# Machine-learning estimates for possibly hypothetical materials (not first-principles results)

When CaP(101̄0) with a TbNiSb(110) overlayer is calculated with ML-r2SCAN+rVV10, the interface dipole is 0.88 eV.
We ran ML-r2SCAN+rVV10 on GaSe(0001) [P6₃/mmc] with a Te₃SeO₈(001) overlayer and found that its interface dipole is -0.04 eV.